{"compound": "a-SiO2/a-HfO2 (oxide layer: 50% Be + 50% Y)", "method": "ML-r²SCAN", "remark": "a learned potential made the glass; this method failed a lab check; the HfO2 is largely crystalline", "threshold-voltage change (ΔV_TH) [V]": -0.19}